Surrogate-model predictions

Task: estimate the ML-estimated r²SCAN+rVV10 result for K(110) on top of B-terminated aluminium diboride-type MgB2(0001) (remark: this method has passed no lab check, and failed one on pairs that react).
Answer: work of separation 1.73 J m⁻²

Task: estimate the ML-estimated r²SCAN+rVV10 result for Fd-3m ZrW2(100) on Pnnm In4Se3(010) (remark: this method failed a lab check: work of separation).
Answer: work of separation 1.96 J m⁻²

Task: estimate the ML-estimated r²SCAN+rVV10 result for LaPd3(110) [Pm-3m] on Ag2F(01-11) [P-3m1].
Answer: work of separation 2.29 J m⁻²

Q: What does ML-estimated r²SCAN+rVV10 give for TiB2(0001) [P6/mmm] on TlInS2(0001) [P6_3/mmc] (remark: this method failed a lab check: work of separation)?
A: The work of separation is 1.08 J m⁻².

Task: estimate the ML-estimated r²SCAN+rVV10 result for FeSn(20-21) [P6/mmm] on Ti(0001) [P6_3/mmc].
Answer: work of separation 3.55 J m⁻²

Q: What does ML-estimated r²SCAN+rVV10 give for Ti3AlC(111) [Pm-3m] on LaH2(111) [Fm-3m]?
A: The work of separation is 2.38 J m⁻².

Task: estimate the ML-estimated r²SCAN+rVV10 result for P42/n Zr3Si(100) on Fd-3m LuRh2(110).
Answer: work of separation 4.46 J m⁻²

Q: What does ML-estimated r²SCAN+rVV10 give for KHgF3(110) [Pm-3m] on InGaP2(112) [P-4m2] [zincblende (110)]?
A: The work of separation is 1.63 J m⁻².

Q: What does ML-estimated r²SCAN+rVV10 give for Pt2Si3(10-10) [P6_3/mmc] on MnSb(10-10) [P6_3/mmc]?
A: The work of separation is 1.55 J m⁻².

Task: estimate the ML-estimated r²SCAN+rVV10 result for Fd-3m Ag2MoO4(110) on Pn-3m SiC2N4(110).
Answer: work of separation 0.87 J m⁻²

Task: estimate the ML-estimated r²SCAN+rVV10 result for Nb(110) [Im-3m] on LaRh2(100) [Fd-3m].
Answer: work of separation 3.86 J m⁻²

Task: estimate the ML-estimated r²SCAN+rVV10 result for Fm-3m PtIn2(110) on P63/mmc Lu(0001).
Answer: work of separation 2.86 J m⁻²